Calculated results with some random noise added

crystal & space group & system & theory & remark & result \\
\hline
monoclinic HfO2 & P21/c & Ta on Hf's site next to interstitial H & approximate hybrid DFT (HSE06) & - & transition level above valence band (+2/0) 3.01 eV \\
diamond cubic Si & Fd-3m & In on Si's site next to interstitial C & approximate hybrid DFT (HSE06) & - & transition level above valence band (0/-1) 0.26 eV \\
α-Al2O3 & R-3c & C on O's site next to F on O's site & approximate hybrid DFT (HSE06) & C_O–F_O(+4) may not be converged & transition level above valence band (+4/+3) 1.89 eV \\
4H-SiC & - & vacant Si site next to vanadium replacing Si & approximate hybrid DFT (HSE06) & vanadium_Si–v_Si(-4) may not be converged; vanadium_Si–v_Si can rearrange into a lower defect & transition level above valence band (-3/-4) 3.61 eV \\
beta-Ga2O3 & C2/m, monoclinic & vacancy–C defect pair (Va_{O}–C_{O}) & approximate hybrid DFT (HSE06) & C_O–v_O(+6) may not be converged; the host may rearrange around C_O–v_O(+4); the host may rearrange around C_O–v_O(+6) & transition level above valence band (+6/+4) 1.88 eV \\
ZrSiO4 & I41/amd & Al on Si's site next to a vacancy of O & approximate hybrid DFT (HSE06) & - & transition level above valence band (0/-1) 4.02 eV \\
wurtzite GaN & P63mc & Al on Ga's site next to a vacancy of N & approximate hybrid DFT (HSE06) & - & transition level above valence band (+3/+1) 0.62 eV \\
HfZrO4 & Pc, monoclinic & N–F defect pair (N_{O}–F_{O}), ordered arrangement of the alloy atoms & approximate hybrid DFT (HSE06) & - & transition level above valence band (-1/-2) 5.28 eV \\
m-ZrO2 & - & Cl–C defect pair (Cl_{O}–C_{O}) & approximate hybrid DFT (HSE06) & the host may rearrange around C_O–Cl_O(+7); C_O–Cl_O(+7) may not be converged; a level of C_O–Cl_O may be missing & transition level above valence band (+7/+4) 2.17 eV \\
C & Fd-3m, cubic & Mg substitutional & approximate hybrid DFT (HSE06) & - & transition level above valence band (0/-1) 1.98 eV \\
beta-Si3N4 & - & Ge–Al defect pair (Ge_{Si}–Al_{Si}) & approximate hybrid DFT (HSE06) & Al_Si–Ge_Si(-3) has rearranged away from the named sites; some electrons of Al_Si–Ge_Si(-3) may be the host's own & transition level above valence band (-1/-3) 5.17 eV \\
hafnon (HfSiO4) & - & oxygen divacancy (Va_{O}–Va_{O}) & approximate hybrid DFT (HSE06) & - & transition level above valence band (+1/0) 4.38 eV \\
hexagonal La2O3 & P-3m1 & vacancy of O next to interstitial H & approximate hybrid DFT (HSE06) & - & transition level above valence band (-2/-3) 5.09 eV \\
zincblende BN & - & H–vacancy defect pair (H_{i}–Va_{N}) & approximate hybrid DFT (HSE06) & v_N–H_i can rearrange into a lower defect & transition level above valence band (+1/0) 3.41 eV \\
sinoite (Si2N2O) & - & O–O defect pair (O_{N}–O_{N}) & approximate hybrid DFT (HSE06) & the host may rearrange around O_N–O_N(0) & transition level above valence band (+2/0) 3.16 eV \\
w-AlN & - & Zr–Y defect pair (Zr_{Al}–Y_{Al}) & approximate hybrid DFT (HSE06) & - & transition level above valence band (+1/0) 4.44 eV \\
CaF2 & Fm-3m & Na on Ca's site next to a vacancy of Ca & approximate hybrid DFT (HSE06) & the host may rearrange around Na_Ca–v_Ca(0); the host may rearrange around Na_Ca–v_Ca(-1) & transition level above valence band (0/-1) 1.69 eV \\
wurtzite ZnO & P6_3mc, hexagonal & vacancy–Na defect pair (Va_{O}–Na_{Zn}) & approximate hybrid DFT (HSE06) & - & transition level above valence band (+1/-1) 2.11 eV \\
cubic In2O3 & - & Mg–Mg defect pair (Mg_{In}–Mg_{In}) & approximate hybrid DFT (HSE06) & the host may rearrange around Mg_In–Mg_In(+1) & transition level above valence band (+1/0) 0.43 eV \\
tetragonal SrTiO3 & - & Mg–Mg defect pair (Mg_{Ti}–Mg_{Ti}) & approximate hybrid DFT (HSE06) & sensitive to the host's soft mode; the perfect host can distort, which the reference lacks; the host may rearrange around Mg_Ti–Mg_Ti(-2) & transition level above valence band (-2/-4) 1.19 eV \\
rutile (TiO2) & - & vacancy–Ga defect pair (Va_{O}–Ga_{Ti}) & approximate hybrid DFT (HSE06) & sensitive to the host's soft mode & transition level above valence band (+1/0) 2.4 eV \\
MgO & Fm-3m & Mg vacancy & approximate hybrid DFT (HSE06) & - & transition level above valence band (+1/0) 0.06 eV \\
zincblende GaAs & - & Te–Si defect pair (Te_{As}–Si_{Ga}) & approximate hybrid DFT (HSE06) & - & transition level above valence band (+2/0) 1.09 eV \\
rutile GeO2 & P42/mnm & Ge vacancy & approximate hybrid DFT (HSE06) & v_Ge(-4) may not be converged; v_Ge can rearrange into a lower defect & transition level above valence band (-3/-4) 2.08 eV \\
low quartz (SiO2) & - & Na–C defect pair (Na_{i}–C_{Si}) & approximate hybrid DFT (HSE06) & the host may rearrange around C_Si–Na_i(-1); the host may rearrange around C_Si–Na_i(-2); some electrons of C_Si–Na_i(-2) may be the host's own; C_Si–Na_i can rearrange into a lower defect & transition level above valence band (-1/-2) 7.7 eV \\
cubic Y2O3 & - & N replacing O & approximate hybrid DFT (HSE06) & - & transition level above valence band (+4/+2) 1.28 eV \\
InGaZnO4 & P2/m, monoclinic & N–Li defect pair (N_{O}–Li_{Zn}), ordered arrangement of the alloy atoms & approximate hybrid DFT (HSE06) & the host may rearrange around Li_Zn–N_O(+6); Li_Zn–N_O(+6) may not be converged; Li_Zn–N_O(+4) has rearranged away from the named sites; Li_Zn–N_O(+4) may not be converged & transition level above valence band (+6/+4) 0.03 eV \\
2H-MoS2 & P63/mmc & Re on Mo's site & approximate hybrid DFT (HSE06) & the donor level of Re_Mo is probably too deep & transition level above valence band (+1/0) 1.31 eV \\